Estimates for ideal, clean interfaces

When ZnGa2Te4(100)/LaOBr(001) is calculated with ML-predicted r²SCAN+rVV10, the work of separation is 0.18 J/m².
We ran ML-predicted r²SCAN+rVV10 on Sn(110)/NiGe(101) and found that its work of separation is 2.02 J/m².